Estimates, from a fitted model

# ML-estimated lattice constant a [Å]; ML-estimated highest optical mode frequency [cm-1]; ML-estimated atomic volume Ω [Å³ per atom]; ML-estimated bulk modulus B [GPa]; ML-estimated formation enthalpy [eV/atom]
IrHg(SCN)4 (I-4), 11.79 2268 19.8 14 0.26
Sn0.94Ge0.06C (F-43m), 5.673 713 15.8 140 0.44
rubidium thallium oxide (Rb9Tl4O3) (I23), 9.64 235 33 20 -0.73
Ba2Co2Se2OF2 (I4/mmm), 4.150 442 18.9 59 -2.2
barium zirconium manganese oxide (Ba2ZrMnO6) (Fm-3m), 8.01 729 13.5 160 -3.1
HoTa4 intermetallic (P3_112), 5.570 197 20 140 0.01
NaCaS2O9 (P3_121), 7.20 1265 13.2 36 -2.0
KGe0.82Zn0.18 (Fd-3m), 11.70 285 32 19 -0.28
SeSn4Tm (I4/mcm), 5.390 173 26 58 -0.57
BaS2Zn2 (I4/mmm), 4.533 327 23 49 -1.4
Mo2BPt3 (P4_332), 6.64 483 13.6 290 -0.34
Cu2ZnSnS0.81Se3.19 (I-4), 5.550 310 22 62 -0.51
Ba4La2Sr2O9 (P-4n2), 7.58 501 19.1 80 -3.2
potassium mercury bromide (KHgBr3) (Pm-3m), 5.516 176 33 23 -1.2
Y0.08Sc0.92In3 intermetallic (Pm-3m), 4.536 193 23 66 -0.44
lanthanum gallium silicide (La2GaSi2) (P4/mbm), 6.86 373 24 74 -0.76